Surrogate-model predictions

monoclinic ZrO2, Si on Zr's site next to interstitial N / ML-predicted HSE06 / stabilization energy of the pair in Si_Zr(0) + N_i(+2) → Si_Zr–N_i(+2) 1.62 eV
wurtzite AlN, nearest-neighbor pair of a manganese atom occupying an aluminum site and indium at an aluminum site / ML-predicted HSE06 / fixed-charge binding energy (q = -1) -0.02 eV
4H-SiC, substitutional As on the Si sublattice next to a Pt atom occupying a C site / surrogate HSE06 / defect-pair binding energy for As_Si(+1) + Pt_C(0) → As_Si–Pt_C(+1) 0.68 eV
alpha-quartz SiO2 in P3221, nearest-neighbour configuration of substitutional N on the O site and Se on the O sublattice / estimated HSE06 / Fermi-level-dependent binding energy at the valence band's top 1.34 eV
HfZrO4 in Pc, B on Zr's site next to Mg on Hf's site, an ordered alloy / ML-HSE06 / binding energy for B_Zr(0) + Mg_Hf(+1) → B_Zr–Mg_Hf(+1) 1.63 eV
HfO2 in Pca21, N_O-Sc_Hf pair / ML-HSE06 / binding energy associated with N_O(+1) + Sc_Hf(-1) → N_O–Sc_Hf(0) 0.36 eV
bulk hexagonal BN, H_i-Li_i complex / estimated HSE06 / binding energy in the neutral charge state 4.62 eV
cuprite Cu2O, vacant O site immediately neighbouring P substituting for Cu / estimated HSE06 / binding energy, neutral complex from neutral partners 0.15 eV
zinc-blende ZnSe, nearest-neighbor pair of a tellurium atom occupying a selenium site and substitutional lithium on the zinc sublattice / ML-predicted HSE06 / binding energy (attraction positive) for Li_Zn(-1) + Te_Se(+2) → Li_Zn–Te_Se(+1) 1.18 eV
silicon, Pd substituting for Si paired with a Pd_Si substitution / ML-predicted HSE06 / binding energy (positive if they attract) (Pd_Si(0) + Pd_Si(+1) → Pd_Si–Pd_Si(+1)) 1.19 eV
wurtzite ZnO, P substituting for Zn and the Mg_Zn substitutional defect on neighbouring sites / estimated HSE06 / binding energy at E_F = the valence band's top 0.04 eV
zinc-blende GaSb, substitutional Ga on the Sb site and substitutional Fe on the Ga site side by side / ML-predicted HSE06 / energy gain upon Fe_Ga(-1) + Ga_Sb(-1) → Fe_Ga–Ga_Sb(-2) 0.1 eV
hafnon, HfSiO4, complex of a Ga atom occupying a Hf site and S at an O site / ML-estimated HSE06 / defect-pair binding energy for Ga_Hf(-1) + S_O(+4) → Ga_Hf–S_O(+3) 3.46 eV
zinc-blende InP in F-43m, Ga substituting for In beside C at a P site / ML-estimated HSE06 / binding energy (positive if they attract) (C_P(-1) + Ga_In(0) → C_P–Ga_In(-1)) -0.07 eV
corundum (Al2O3), nearest-neighbour pair of the O vacancy and substitutional Be on the Al site / ML-HSE06 / binding energy (positive if they attract) (Be_Al(0) + v_O(+2) → Be_Al–v_O(+2)) 1.25 eV
wurtzite GaN in P63mc, Se_N-Zn_Ga complex / surrogate HSE06 / charge-neutral pair binding energy 3.69 eV
alpha-quartz GeO2 in P3121, complex of a Ga_O substitution and a H_i interstitial / ML-predicted HSE06 / defect-pair binding energy for Ga_O(0) + H_i(+1) → Ga_O–H_i(+1) 0.98 eV
c-In2O3, nearest-neighbour pair of an interstitial F atom and interstitial K / surrogate HSE06 / binding energy of the 0 complex 0.68 eV
rutile TiO2 in P42/mnm, first-neighbour pair formed by substitutional F on the O site and a single Zr atom replacing Ti / ML-estimated HSE06 / binding energy (positive if they attract) (between neutral defects) -0.08 eV
bixbyite Y2O3, Ca at a site normally held by Y in the first coordination shell of In on the Y sublattice / ML-predicted HSE06 / binding energy when E_F lies at mid-gap 0.08 eV
zircon, ZrSiO4, first-neighbour pair formed by Se occupying one O site and the Ga-on-Si substitution / surrogate HSE06 / fixed-charge binding energy for Ga_Si(-1) + Se_O(+2) → Ga_Si–Se_O(+1) 1.47 eV
monoclinic Ga2O3, first-neighbour pair formed by Hf on the Ga sublattice and the La_Ga substitutional defect / ML-estimated HSE06 / pair binding energy at total charge +2 -0.13 eV
zinc-blende GaAs, carbon atom at an interstitial site next to a Cl_i interstitial / ML-HSE06 / binding energy, neutral complex from neutral partners 1.18 eV
InGaZnO4 in P2/m, substitutional Al on the Ga site directly beside one Y atom in place of a host In atom, an ordered alloy / ML-HSE06 / binding energy (positive if they attract) (Fermi level at the conduction band's bottom) 0.03 eV